Values estimated by a neural network for materials that may not exist (not first-principles results):

ML-r2SCAN+rVV10 with HSE06 band edges predicts that F on Si's site in Ag2ZnSiTe4 [I-4] (remark: further charges may be stable) has a transition level above valence band (0/-1) of 0.67 eV. ML-r2SCAN with HSE06 band edges predicts that Na on Mo's site in Na6U2Mo4O21 [P-1] (remark: further charges may be stable) has a transition level above valence band (0/-1) of 2.29 eV. ML-r2SCAN+rVV10 with HSE06 band edges predicts that an O antisite on the In site (O_In) in InGaO₃ [Cmc2₁] (remark: further charges may be stable) has a transition level above valence band (0/-1) of 2.20 eV. ML-HSE gives V on Bi's site in Cs5CuBi2 [R-3m] (remark: further charges may be stable) a transition level above valence band (0/-1) of 1.06 eV.